Formula & Symmetry & Method & ε∞ \\
\hline
MnSn(SO4)3 & R3c & ML-HSE06 & 2.50 \\